NiAl(110) in contact with WSi$_2$(101) (molybdenum disilicide structure); ML-r²SCAN+rVV10 (remark: this method failed a lab check); interfacial work of separation 3.2 J m⁻²
Pd(001) in contact with YB-terminated YB$_2$(11$\bar{2}$1) (aluminium diboride structure); ML-r²SCAN+rVV10 (remark: this method failed a lab check); interfacial work of separation 4.2 J m⁻²
CuZn(110) in contact with YAlO$_3$(100) (orthorhombic perovskite structure); ML-r²SCAN+rVV10 (remark: this method failed a lab check); interfacial work of separation 1.1 J m⁻²
CuAu(101) in contact with GeO$_2$(100) (rutile structure); ML-r²SCAN+rVV10 (remark: this method failed a lab check); interfacial work of separation 0.6 J m⁻²
TiAl(101) in contact with LiCl(001) (rock salt structure); ML-r²SCAN+rVV10 (remark: this method failed a lab check); interfacial work of separation 0.3 J m⁻²
Ag(001) in contact with MoSi-terminated Mo$_5$Si$_3$(110) (W5Si3 structure); ML-r²SCAN+rVV10 (remark: this method failed a lab check); interfacial work of separation 2.5 J m⁻²
Na(110) in contact with SiC(10$\bar{1}$0) (4H structure); ML-r²SCAN+rVV10 (remark: this method failed a lab check); interfacial work of separation 1.5 J m⁻²
Nb(110) in contact with TiSi$_2$(001) (C54 structure); ML-r²SCAN+rVV10 (remark: this method failed a lab check); interfacial work of separation 4.3 J m⁻²
Ti(0001) in contact with Sc$_2$O$_3$(110) (bixbyite structure); ML-r²SCAN+rVV10 (remark: this method failed a lab check); interfacial work of separation 2.1 J m⁻²
CuAu(101) in contact with TiSi-terminated Ti$_5$Si$_3$(10$\bar{1}$1) (Mn5Si3 structure); ML-r²SCAN+rVV10 (remark: this method failed a lab check); interfacial work of separation 3.0 J m⁻²
Re(0001) in contact with Ti$_2$N(111) (anti-rutile structure); ML-r²SCAN+rVV10 (remark: this method failed a lab check); interfacial work of separation 3.9 J m⁻²
NiAl(110) in contact with TiSi-terminated Ti$_5$Si$_3$(10$\bar{1}$1) (Mn5Si3 structure); ML-r²SCAN+rVV10 (remark: this method failed a lab check); interfacial work of separation 3.0 J m⁻²